Source of all values: a machine-learned model estimating the named method's output, not calculations or measurements. Some random noise has been added.

If estimated r²SCAN is used for the In(101)/HfO₂(001) (tetragonal zirconia structure) interface after the addition of 5.0 atoms/nm² of F (remark: not checked against measurements), the resulting relaxed separation work is 1.2 J/m².
[estimated r2SCAN+rVV10] The relaxed separation work for the Pd(001)-on-ZrO₂(1̄11) (baddeleyite structure) interface carrying 0.75 ML of C (remark: this method failed a lab check: a work of adhesion's change between two substrates) is about 0.9 J/m².
We consider Ag(001) in contact with TaSi₂(112̄1) (C40 structure) across an interface containing a sheet density of 6.9e14 Mg atoms per cm² (remark: this method has passed no lab check, and failed one on pairs that react), for which the estimated r2SCAN+rVV10 separation energy per unit area (after relaxation, impurity kept on the side that minimizes the energy) is 2.01 J/m².
Result for Pd(001) bonded to NbN(001) (rock salt structure) with 1.3e15 N atoms per square centimetre in between (remark: not checked against measurements), estimated r²SCAN level, work of adhesion (energy per area to part the interface into relaxed surfaces, leaving the impurity where the energy is lower): about 1.0 J/m².
